# Machine-learning estimates for possibly hypothetical materials (not calculations)

Ag and Sb on each other's sites in AgSb2Te4 (space group Fd-3m) (charge: 0) was studied in ML-r²SCAN+rVV10, where its energy to exchange two nearby atoms equals 0.49 eV.

Sn and S on each other's sites in NiSnS3 (space group R-3) (charge: 0) was studied in ML-r²SCAN+rVV10, where its energy to exchange two nearby atoms equals 4.48 eV.

Sb/Sc site exchange in Sc₅Sb₂As₂ (space group Cmce, #64) (charge: 0) was studied in ML-DFT-r2SCAN, where its energy to exchange two nearby atoms equals 4.35 eV.

Mg/Al site exchange in Mg₂Ir₃Al (space group P3̄m1, #164) (charge: 0) was studied in ML-DFT-r2SCAN, where its energy to exchange two nearby atoms equals 0.24 eV.

Zn/Sr site exchange in SrZn (space group Fdd2, #43) (charge: 0) was studied in ML-DFT-r2SCAN, where its energy to exchange two nearby atoms equals 2.26 eV.

Ti/Te site exchange in titanium ditelluride (space group Pnnm, #58) (charge: 0) was studied in ML-DFT-r2SCAN, where its energy to exchange two nearby atoms equals 4.39 eV.

Sn/Ti site exchange in Ti₃Sn (space group P6₃/mmc, #194) (charge: 0) was studied in ML-DFT-r2SCAN, where its energy to exchange two nearby atoms equals 1.53 eV.

Si/Ni site exchange in Ni₅Si₃ (space group I4/mcm, #140) (charge: 0) was studied in ML-DFT-r2SCAN, where its energy to exchange two nearby atoms equals 1.60 eV.

Within ML-DFT-r2SCAN, Zr/Tl site exchange in Zr₃TlC (space group Pm3̄m, #221) (charge: 0) is found to have an energy to exchange two nearby atoms of 3.17 eV.

Mn and Sr on each other's sites in SrMnO3 (space group C2221) (charge: 0) was studied in ML-DFT-r2SCAN, where its energy to exchange two nearby atoms equals 6.25 eV.

Au/Al site exchange in YAu₂Al (space group P4̄, #81) (charge: 0) was studied in ML-DFT-r2SCAN, where its energy to exchange two nearby atoms equals 0.92 eV.

Within ML-r²SCAN+rVV10, F/O site exchange in C₆O₁₀N₁₀F₂ (space group P2₁/c, #14) (charge: 0) is found to have an energy to exchange two nearby atoms of 0.30 eV.

Sr and Fe on each other's sites in Sr2Fe2O5 (space group Pnma) (charge: 0) was studied in ML-r²SCAN+U, where its energy to exchange two nearby atoms equals 3.06 eV.

Mg/Mo site exchange in MgMoW₂ (space group P4/mbm, #127) (charge: 0) was studied in ML-DFT-r2SCAN, where its energy to exchange two nearby atoms equals 1.46 eV.

Ti/N site exchange in Zn₂TiON₂ (space group P6₃mc, #186) (charge: 0) was studied in ML-DFT-r2SCAN, where its energy to exchange two nearby atoms equals 8.45 eV.

Within ML-DFT-r2SCAN, Au/Fe site exchange in FePtAu₂ (space group P4mm, #99) (charge: 0) is found to have an energy to exchange two nearby atoms of 0.20 eV.

In and Ti on each other's sites in Ti2InO (space group P63/mmc) (charge: 0) was studied in ML-DFT-r2SCAN, where its energy to exchange two nearby atoms equals 2.62 eV.

Within ML-DFT-r2SCAN, Fe and N on each other's sites in FeN (space group F-43m) (charge: 0) is found to have an energy to exchange two nearby atoms of 7.78 eV.

Ni/Te site exchange in nickel(II) telluride (space group Pm3̄m, #221) (charge: 0) was studied in ML-DFT-r2SCAN, where its energy to exchange two nearby atoms equals 3.17 eV.

Within ML-DFT-r2SCAN, La/Sc site exchange in La₃ScO₆ (space group R3̄, #148) (charge: 0) is found to have an energy to exchange two nearby atoms of 1.20 eV.

Ta/Ba site exchange in barium metatantalate (space group Pbcn, #60) (charge: 0) was studied in ML-DFT-r2SCAN, where its energy to exchange two nearby atoms equals 5.22 eV.

Ir and Y on each other's sites in YIrF6 (space group R-3) (charge: 0) was studied in ML-DFT-r2SCAN, where its energy to exchange two nearby atoms equals 0.24 eV.

Within ML-DFT-r2SCAN, B and Ga on each other's sites in GaB26As27 (space group I-4m2) (charge: 0) is found to have an energy to exchange two nearby atoms of 0.31 eV.

Within ML-DFT-r2SCAN, Cu/Ga site exchange in CaCuGa (space group Pnma, #62) (charge: 0) is found to have an energy to exchange two nearby atoms of 0.29 eV.